Properties predicted by machine learning for known or invented materials (not simulated directly):

At the ML-r²SCAN level, Al as a dilute alloying solute in fcc Au shows a solution energy relative to the elemental solute of -0.82 eV.